trigonal SnBaGe in P3m1, No. 156 / ML-r2SCAN shifted to the HSE06 gap / estimated E_onset − E_g: 0.202 eV
tetragonal Au7Pd3GaMg4 in P4/m, No. 83 / ML-r2SCAN / elastic stiffness C44: 49.0 GPa